| Crystal | Symmetry | Functional | Surface energy γ [J/m²] |
|---|---|---|---|
| (001)-oriented ThNbN3 surface | #63 | ML-r2SCAN+rVV10 | 1.65 |